BaY2ZnO5 (space group Pnma) / ML-DFT-HSE06 / electronic dielectric constant 3.95